Learned estimates of DFT results for materials that may not exist.

crystal	space group	system	theory	remark	result
BeS	Pnma, #62	S–Be antisite pair, charge: 0	ML-r2SCAN+rVV10	-	energy to exchange two nearby atoms 7.34 eV
SrYTe2	P6_3/mmc, #194	-	ML-r²SCAN	-	bulk modulus 47.7 GPa
KSnSbTe3	P21/m	-	ML-r2SCAN and r2SCAN+rVV10	-	static permittivity 46.5
La in the Ru matrix (T = 800 K)	-	-	ML-r²SCAN	-	free energy of segregation to grain boundaries -1.59 eV
In0.3125Al0.6875As0.9375P0.0625/In0.25Al0.625Ga0.125Sb on InAs0.3125P0.6875(001)	-	-	ML-HSE06+SOC	this method failed a lab check	hole barrier from the first layer into the second -0.88 eV
Cs2Ag3ZrF12	C2, #5	-	ML-HSE06	-	predicted band gap 2.49 eV
Pt6InSn	Fm-3m	(111) surface	ML-r²SCAN	-	work function 4.97 eV
Ca3FeMoO7	Cm, #8	-	ML-r2SCAN+U	-	mean electron mass 2.29 m_e
ML HfS2/Ir (100)	-	-	ML-r2SCAN+rVV10 with HSE06 band edges	this method failed a lab check	electron barrier 0.67 eV
LaInO3–LaGaO3 heterointerface on a (001) SrZr0.75Ti0.25O3 substrate	-	-	an ML model of a dielectric-dependent hybrid+SOC	this method failed a lab check	hole barrier from the first layer into the second 0.13 eV
UTi2Sn2TeMoO17	I-4m2	-	ML-r2SCAN+rVV10	-	bulk modulus 152 GPa
ML Bi2Se3/Ti (0001)	-	-	ML-r2SCAN+rVV10	-	unrelaxed work of separation 5.69 J/m²